Machine-learning estimates, not calculations

[surrogate HSE06] wurtzite AlN, one Sc atom in place of a host Al atom with interstitial Na as its nearest neighbour (remark: shallow levels aren't counted): transition level below conduction band (+1/-1) = 0.39 eV
[surrogate HSE06] θ-Al2O3, complex of an oxygen vacancy and an iron atom at an interstitial site (remark: shallow levels aren't counted): transition level below conduction band (+3/+2) = 4.39 eV